Machine-learning estimates for materials that may not exist (not calculations):

1. Mg₁₀Mn₃O₁₆ (C2/m): ML-HSE06 electronic permittivity 3.72
2. AsTeAt (Cmmm): ML-r2SCAN static dielectric constant 63.6